| compound | theory | remark | rigid work of separation [J m-2] |
|---|---|---|---|
| crystalline Mo₃WN₄ on a ZrO₂ substrate, interfacial oxygen 2 nm⁻² | ML-r2SCAN | a learned potential made the glass | 3.37 |